Machine-learning estimates, not calculations

Q: What does estimated r2SCAN+rVV10 give for cubic ZrRu(100)/cubic sodium bromide (110) (remark: this method failed a lab check: work of separation)?
A: The work of separation (WoS) is 0.84 J m⁻².

Q: What does estimated r2SCAN+rVV10 give for cubic rhodium(100)/cubic magnesium aluminate (100) (remark: this method failed a lab check: work of separation)?
A: The work of separation (WoS) is 1.64 J m⁻².

Task: estimate the estimated r2SCAN+rVV10 result for orthorhombic lanthanum yttrium oxide (100)/orthorhombic SrGd2O4(001).
Answer: work of separation (WoS) 1.44 J m⁻²

Q: What does estimated r2SCAN+rVV10 give for P42/nmc Nb4O5(100) on P-4m2 AlInP2(112) [zincblende (110)] (remark: this method failed a lab check: work of separation)?
A: The work of separation (WoS) is 2.29 J m⁻².

Q: What does estimated r2SCAN+rVV10 give for P63/mmc Ru(0001) on Pm-3m ZrRu(110)?
A: The work of separation (WoS) is 4.7 J m⁻².

Q: What does estimated r2SCAN+rVV10 give for cubic PdCu3(110)/hexagonal titanium(10-11)?
A: The work of separation (WoS) is 4.53 J m⁻².

Task: estimate the estimated r2SCAN+rVV10 result for P63/mmc Zr3Al3C5(0001) on P63/mmc Hf(10-10).
Answer: work of separation (WoS) 3.09 J m⁻²

Task: estimate the estimated r2SCAN+rVV10 result for the lead(111)–hafnium nitride (001) interface (remark: this method has passed no lab check, and failed one on pairs that react).
Answer: interfacial cleavage energy 1.47 J m⁻²

Task: estimate the estimated r2SCAN+rVV10 result for cubic TaIr3(100)/cubic cesium lead bromide (110) (remark: this method failed a lab check: work of separation).
Answer: work of separation (WoS) 1.18 J m⁻²

Task: estimate the estimated r2SCAN+rVV10 result for hexagonal zirconium monotelluride (10-10)/cubic strontium sulfide (100) (remark: this method failed a lab check: work of separation).
Answer: work of separation (WoS) 0.34 J m⁻²

Q: What does estimated r2SCAN+rVV10 give for hexagonal boron nitride (0001)/trigonal CaZn2As2(0001)?
A: The work of separation (WoS) is 0.41 J m⁻².

Task: estimate the estimated r2SCAN+rVV10 result for the indium(101)–yttrium orthosilicate (001) interface (remark: this method failed a lab check: a work of adhesion's change between two substrates).
Answer: interfacial cleavage energy 0.76 J m⁻²

Q: What does estimated r2SCAN+rVV10 give for P63/mmc Ti(0001) on I4/mmm MoSi2(110)?
A: The work of separation (WoS) is 4.72 J m⁻².

Task: estimate the estimated r2SCAN+rVV10 result for tetragonal platinum(II) sulfide (110)/tetragonal potassium tetrachloropalladate(II) (111).
Answer: work of separation (WoS) 0.5 J m⁻²

Task: estimate the estimated r2SCAN+rVV10 result for trigonal erbium oxyselenide (01-11)/tetragonal AgLaOS(001).
Answer: work of separation (WoS) 0.81 J m⁻²

Q: What does estimated r2SCAN+rVV10 give for orthorhombic cobalt digermanide (201)/cubic nickel monoaluminide (110)?
A: The work of separation (WoS) is 3.02 J m⁻².

Q: What does estimated r2SCAN+rVV10 give for trigonal magnesium bromide (0001)/tetragonal lutetium phosphate (100)?
A: The work of separation (WoS) is 0.23 J m⁻².

Task: estimate the estimated r2SCAN+rVV10 result for tetragonal V8N(100)/cubic potassium selenide (111) (remark: this method failed a lab check: work of separation).
Answer: work of separation (WoS) 0.97 J m⁻²

Task: estimate the estimated r2SCAN+rVV10 result for orthorhombic Pd3Te2(110)/cubic magnesium silicide (111) (remark: this method failed a lab check: work of separation).
Answer: work of separation (WoS) 1.63 J m⁻²

Q: What does estimated r2SCAN+rVV10 give for orthorhombic scandium monosilicide (001)/trigonal SrMg2As2(0001) (remark: this method failed a lab check: work of separation)?
A: The work of separation (WoS) is 1.22 J m⁻².

Q: What does estimated r2SCAN+rVV10 give for cubic potassium zinc fluoride (100)/cubic barium oxide (100)?
A: The work of separation (WoS) is 1.95 J m⁻².

Task: estimate the estimated r2SCAN+rVV10 result for hexagonal erbium(10-10)/tetragonal barium orthoplumbate (001) (remark: this method failed a lab check: work of separation).
Answer: work of separation (WoS) 3.29 J m⁻²

Q: What does estimated r2SCAN+rVV10 give for hexagonal titanium diboride (10-12)/tetragonal OsAl2(001) (remark: this method failed a lab check: work of separation)?
A: The work of separation (WoS) is 3.8 J m⁻².

Task: estimate the estimated r2SCAN+rVV10 result for hexagonal zirconium(0001)/cubic vanadium dihydride (111).
Answer: work of separation (WoS) 3.21 J m⁻²

Q: What does estimated r2SCAN+rVV10 give for cubic germanium telluride (111)/hexagonal cadmium selenide (0001)A?
A: The work of separation (WoS) is 0.51 J m⁻².

Q: What does estimated r2SCAN+rVV10 give for the scandium(0001)–Co-terminated cobalt monosilicide (111) interface (remark: this method has passed no lab check, and failed one on pairs that react)?
A: The interfacial cleavage energy is 3.78 J m⁻².

Task: estimate the estimated r2SCAN+rVV10 result for cubic lead sulfide (110)/tetragonal copper gallium sulfide (110).
Answer: work of separation (WoS) 0.67 J m⁻²

Task: estimate the estimated r2SCAN+rVV10 result for cubic TaIr3(100)/cubic beryllium selenide (110) (remark: this method failed a lab check: work of separation).
Answer: work of separation (WoS) 2.08 J m⁻²

Q: What does estimated r2SCAN+rVV10 give for cubic aluminum(100)/rhombohedral calcium stannate (0001) (remark: this method failed a lab check: work of separation)?
A: The work of separation (WoS) is 0.52 J m⁻².

Q: What does estimated r2SCAN+rVV10 give for P-3m1 Zr5Te6(11-20) on Pbcn V2C(110)?
A: The work of separation (WoS) is 2.99 J m⁻².

Task: estimate the estimated r2SCAN+rVV10 result for cubic YPt2(111)/orthorhombic disilicon dinitride oxide (110) (remark: this method failed a lab check: work of separation).
Answer: work of separation (WoS) 3.13 J m⁻²

Task: estimate the estimated r2SCAN+rVV10 result for cubic BaMoO3(100)/monoclinic neodymium diselenide (100) (remark: this method failed a lab check: work of separation).
Answer: work of separation (WoS) 1.61 J m⁻²